Surrogate-model predictions

Ibam Ba2ZnBi2(010) on Fm-3m NaI(100) was studied in ML-r2SCAN+rVV10, where its interface separation energy equals 0.31 J/m². Pnnm NiSb2(010) on Pnma Co2Si(001) was studied in ML-r2SCAN+rVV10, where its interface separation energy equals 2.26 J/m². Within ML-r2SCAN+rVV10, an Ir(001)/YAlO3(001) (orthorhombic perovskite type) stack (remark: this method failed a lab check: a work of adhesion's change between two substrates) is found to have a work of interfacial separation per unit area of 1.91 J/m². a Mo2N(001)/MoB2(10-14) stack was studied in ML-r2SCAN+rVV10, where its interface separation energy equals 3.51 J/m². an Ir(111)/Hf-terminated SrHfO3(101) (orthorhombic perovskite type) stack was studied in ML-r2SCAN+rVV10 (remark: this method failed a lab check: a work of adhesion's change between two substrates), where its work of interfacial separation per unit area equals 1.57 J/m². Within ML-r2SCAN+rVV10, P63/mmc Ho(10-11) on Cmcm YSi(111) is found to have an interface separation energy of 2.16 J/m². a Tb(0001)/LaRu2(111) stack was studied in ML-r2SCAN+rVV10, where its interface separation energy equals 2.99 J/m². Within ML-r2SCAN+rVV10, a PaAs2(001)/WSi2(001) stack is found to have an interface separation energy of 1.7 J/m². a Ni2Ge(100)/HfSe3(101) stack was studied in ML-r2SCAN+rVV10 (remark: this method failed a lab check: work of separation), where its interface separation energy equals 1.26 J/m². Within ML-r2SCAN+rVV10, an YGa2(0001)/PtTe2(0001) stack is found to have an interface separation energy of 2.53 J/m². Within ML-r2SCAN+rVV10, a Bi3Se4(0001)/CrO2(100) stack is found to have an interface separation energy of 0.56 J/m². Within ML-r2SCAN+rVV10, a ZrN(100)/HgF2(111) stack (remark: this method failed a lab check: work of separation) is found to have an interface separation energy of 3.34 J/m². Within ML-r2SCAN+rVV10, a LuMg(100)/RbSmO2(10-14) stack (remark: this method failed a lab check: work of separation) is found to have an interface separation energy of 1.79 J/m². Within ML-r2SCAN+rVV10, a MoP(10-11)/NaHF2(11-20) stack (remark: this method failed a lab check: work of separation) is found to have an interface separation energy of 0.69 J/m². a SrTl(100)/Cu2GeTe3(010) stack was studied in ML-r2SCAN+rVV10, where its interface separation energy equals 1.53 J/m². Within ML-r2SCAN+rVV10, a Nb3B4(001)/ScAlN2(110) [wurtzite (10-10)] stack (remark: this method failed a lab check: work of separation) is found to have an interface separation energy of 2.56 J/m².